Machine-learning estimates, not calculations

1. rutile GeO2, Br_O-P_O complex: ML-predicted HSE06 energy lowering upon pairing, Br_O(+1) + P_O(+1) → Br_O–P_O(+2) 0.31 eV
2. CaF2 in Fm-3m, Ti_Ca-Na_i pair: surrogate HSE06 association energy for Ti_Ca(+1) + Na_i(+1) → Ti_Ca–Na_i(+2) -0.12 eV
3. Ge in Fd-3m, K atom at an interstitial site in charge state +1, diamond-cubic: ML-predicted r2SCAN diffusion barrier 1.33 eV
4. orthorhombic Si2N2O, Cl_N-N_O pair: ML-HSE06 binding energy (positive if they attract) (Cl_N(0) + N_O(-1) → Cl_N–N_O(-1)) 0.3 eV
5. α-quartz SiO2 in P3221, complex of the O monovacancy and interstitial Cu at nearest-neighbour separation: estimated HSE06 (remark: shallow levels aren't counted) transition level above valence band (0/-1) 6.13 eV
6. cubic GaP, Cu on the Ga sublattice immediately neighbouring the Be-on-Ga substitution: estimated HSE06 (remark: shallow levels aren't counted) position of the -2/-3 level above the VBM 1.21 eV
7. MgO in Fm-3m, nearest-neighbour configuration of a single Sc atom replacing Mg and Sr occupying one Mg site: estimated HSE06 (remark: shallow levels aren't counted) transition level above valence band (0/-1) 6.4 eV
8. monoclinic HfO2, I(i) [+1]: ML-predicted r2SCAN migration barrier 1.81 eV
9. θ-Al2O3, first-neighbour pair formed by an interstitial Co atom and an interstitial N atom: ML-estimated HSE06 complex binding energy for total charge +4 -1.77 eV
10. bixbyite In2O3, Na on the In site next to a S atom occupying an O site: ML-HSE06 (remark: shallow levels aren't counted) energy of the 0/-2 transition below the conduction band bottom 0.16 eV
11. A-type La2O3, Zn_La substitutional defect adjacent to an extra Ni atom between lattice sites: ML-HSE06 (remark: shallow levels aren't counted) depth of the +1/0 level below the CBM 2.89 eV
12. zinc-blende BAs, one Nb atom in place of a host B atom directly beside Zr at a site normally held by B: ML-estimated HSE06 defect-pair binding energy for Nb_B(+1) + Zr_B(+1) → Nb_B–Zr_B(+2) -0.14 eV
13. beta-Si3N4 in P63/m, Y on the Si sublattice and one C atom in place of a host N atom side by side: ML-predicted HSE06 (remark: shallow levels aren't counted) -1/-2 thermodynamic level below the CBM 2.65 eV
14. ZB GaAs, Cu on Ga's site next to Hf on Ga's site: ML-predicted HSE06 binding energy when E_F lies at mid-gap 0.64 eV
15. anatase TiO2, C_O-Mg_Ti complex: ML-HSE06 binding energy (positive if they attract) (between neutral defects) 4.9 eV
16. bixbyite Sc2O3, substitutional Nb on the Sc site paired with S substituting for O at nearest-neighbour distance: ML-estimated HSE06 (remark: shallow levels aren't counted) position of the +1/0 level above the VBM 4.11 eV
17. InGaZnO4 in P2/m, Li_In-Zr_In complex, an ordered alloy: ML-estimated HSE06 binding energy (positive if they attract) (Li_In(-1) + Zr_In(+1) → Li_In–Zr_In(0)) 0.6 eV
18. zinc-blende SiGe in F-43m, Mn_Si-Sn_Si pair, an ordered alloy: ML-HSE06 charge-neutral pair binding energy 0.07 eV
19. ZnSe in F-43m, interstitial Hf diffusion, zinc-blende, charge +2: ML-estimated HSE06 migration energy 1.41 eV
20. bulk hexagonal BN, Nb atom at an interstitial site in the +3 charge state: estimated HSE06 rate-limiting migration barrier 0.76 eV
21. monoclinic ZrO2, Cu_i-O_i pair: ML-estimated HSE06 fixed-charge binding energy (q = -3) 0.09 eV
22. 2H-AlN, Sc substituting for Al beside a Nb atom occupying an Al site: estimated HSE06 binding energy (positive if they attract) (Nb_Al(0) + Sc_Al(0) → Nb_Al–Sc_Al(0)) 0.31 eV
23. rutile SnO2, Mo_i in the +2 charge state: estimated r2SCAN activation energy for migration 1.29 eV
24. 3C-SiC, P on Si's site next to Sb on Si's site: surrogate HSE06 binding energy (positive if they attract) (Fermi level at mid-gap) -0.44 eV
25. CuAu-I ordered InGaAs2, Se on As's site next to Si on Ga's site, an ordered alloy: ML-estimated HSE06 (remark: shallow levels aren't counted) position of the +2/0 level above the VBM 0.57 eV
26. zinc-blende CdTe in F-43m, Br substituting for Te immediately neighbouring one W atom in place of a host Cd atom: ML-predicted HSE06 (remark: shallow levels aren't counted) position of the +1/0 level above the VBM 1.47 eV
27. ceria (CeO2), substitutional Si on the O site and one As atom in place of a host Ce atom side by side: ML-HSE06 binding energy (positive if they attract) (As_Ce(+1) + Si_O(0) → As_Ce–Si_O(+1)) 2.52 eV
28. silicon, Cl_i-Na_i pair: estimated HSE06 neutral-state association energy 0.6 eV
29. ZnTe in F-43m, migration of interstitial Ta, zinc-blende, charge 0: surrogate r2SCAN hopping barrier for long-range diffusion 1.35 eV
30. HfZrO4 in Pc, Sc on Hf's site next to W on Zr's site, an ordered alloy: surrogate HSE06 (remark: shallow levels aren't counted) transition level above valence band (+1/0) 3.31 eV
31. alpha-GaN, O_N-Ta_Ga complex: ML-estimated HSE06 binding energy for O_N(+1) + Ta_Ga(+2) → O_N–Ta_Ga(+3) -1.3 eV
32. bulk 2H-MoS2, Sc on interstitial sites, q = +1: ML-predicted HSE06 activation energy for migration 1.41 eV